# Machine-learning estimates for known or invented materials (not calculations)

When monolayer MoSSe (S side down) on Ti(10-11) is calculated with ML-r2SCAN+rVV10, the unrelaxed work of separation is 4.2 J/m².
When 1L-MoSe₂ on a PdTe₂ electrode is calculated with ML-r2SCAN+rVV10, the unrelaxed work of separation is 0.3 J/m².
When Lu3Au5O12 in P-1 is calculated with ML-r²SCAN, the bulk modulus is 135 GPa.
When the (110) surface plane of Au₂GaGe in #99 is calculated with ML-r2SCAN+rVV10, the work function is 4.6 eV.
When the (100) surface plane of Fe₂La₂S₅ in #36 (from the bulk band edges) is calculated with ML-r²SCAN, the ionization energy is 4.2 eV.
We ran ML-HSE06 + spin-orbit coupling on the interface of InₓAl₁₋ₓAs (x = 0.5625) with Al₀.₅₆₂₅Ga₀.₄₃₇₅As₀.₄₃₇₅Sb₀.₅₆₂₅ (substrate: GaSb(001)) (remark: this method failed a lab check) and found that its hole barrier from the first layer into the second is -0.3 eV.
When 1L-HfSe₂ on a NbS₂ electrode is calculated with ML-r2SCAN+rVV10, the unrelaxed work of separation is 0.3 J/m².
When Ge₄NbTi in #22 is calculated with ML-r²SCAN, the formation energy is -0.3 eV per atom.